Estimates for ideal, clean interfaces

* SrAg5(0001) (P6/mmm)/NiAl(110) (Pm-3m) interface: ML-predicted r²SCAN+rVV10 work of separation 2.2 J/m²
* In(101) bonded to MnP-structured PtSi(210): ML-predicted r²SCAN+rVV10 (remark: this method has passed no lab check, and failed one on pairs that react) work of separation 1.6 J/m²
* BeTe(100) (F-43m)/LaInO3(100) (Pnma) interface: ML-predicted r²SCAN+rVV10 work of separation 1.1 J/m²
* Co(0001) (P63/mmc)/PdP2O6(210) (Pmna) interface: ML-predicted r²SCAN+rVV10 (remark: this method failed a lab check: work of separation) work of separation 1.4 J/m²
* Ag2F(10-10) (P-3m1)/LaYO3(100) (Pnma) interface: ML-predicted r²SCAN+rVV10 (remark: this method failed a lab check: work of separation) work of separation 1.7 J/m²
* CdCN2(01-12) (R-3m)/YBO3(100) (Cmcm) interface: ML-predicted r²SCAN+rVV10 work of separation 1.2 J/m²
* Ti5Si3(10-10) (P63/mcm)/LiTa3O8(110) (C2/c) interface: ML-predicted r²SCAN+rVV10 (remark: this method failed a lab check: work of separation) work of separation 2.6 J/m²
* La(111) bonded to B-terminated aluminium diboride-structured MgB2(10−14): ML-predicted r²SCAN+rVV10 (remark: this method has passed no lab check, and failed one on pairs that react) work of separation 2.5 J/m²
* Co2MnSi(111) (Fm-3m)/CuGaSe2(110) (I-42d) interface: ML-predicted r²SCAN+rVV10 (remark: this method failed a lab check: work of separation) work of separation 2.1 J/m²
* PdAs2(111) (Pa-3)/MgCu2(111) (Fd-3m) interface: ML-predicted r²SCAN+rVV10 work of separation 2.6 J/m²
* BaMgF4(010) (Cmc21)/KSmS2(10-14) (R-3m) interface: ML-predicted r²SCAN+rVV10 work of separation 0.7 J/m²
* P-4m2 AlGaAs2(001) [zincblende (100)] on I4/mmm Sr3Ti2O7(001): ML-predicted r²SCAN+rVV10 work of separation 1.2 J/m²